Ga2(GeO3)3 in P63/m, No. 176; ML-HSE06; high-frequency dielectric constant ε∞ 2.94
C5H22B11NSn in P-1, No. 2; ML-r2SCAN; high-frequency dielectric constant ε∞ 2.84
GdSbO3 in R3m, No. 160; ML-r2SCAN; high-frequency dielectric constant ε∞ 3.85
ZnMnCr4S8 in F-43m; ML-r2SCAN and HSE06; high-frequency dielectric constant ε∞ 7.46
Lu3VI7 in P212121, No. 19; ML-HSE06; high-frequency dielectric constant ε∞ 5.07
NaCdNbO4 in Pc, No. 7; ML-r2SCAN; high-frequency dielectric constant ε∞ 4.28
Cu2MgSnSe4 (copper magnesium tin selenide) in Pmn21, No. 31; ML-r2SCAN; high-frequency dielectric constant ε∞ (r2SCAN) 9.8
SrHoAgTe2Se in Cmcm, No. 63; ML-HSE06; high-frequency dielectric constant ε∞ 7.50
C16H14Cl2Cu2N2O2 in P21/c, No. 14; ML-r2SCAN and r2SCAN+rVV10; high-frequency dielectric constant ε∞ 3.59
CuBe2AlTe4 in F-43m, No. 216; ML-HSE06; high-frequency dielectric constant ε∞ 7.31
CaBi2B2TeO10 in P2, No. 3; ML-HSE06; high-frequency dielectric constant ε∞ 3.91
SrCa2Si3O9 in P-1, No. 2; ML-r2SCAN0; high-frequency dielectric constant ε∞ 2.62
Rb4Lu2O5 in C2/c, No. 15; ML-r2SCAN+U and HSE06; high-frequency dielectric constant ε∞ 2.86
BiScTe3 in R3m, No. 160; ML-HSE06; high-frequency dielectric constant ε∞ 14.2
Cs4Ag8SbP3S16 in Pna21; ML-r2SCAN; high-frequency dielectric constant ε∞ (r2SCAN) 5.24
Cs2RhO3 in Cmcm, No. 63; ML-r2SCAN; high-frequency dielectric constant ε∞ 4.99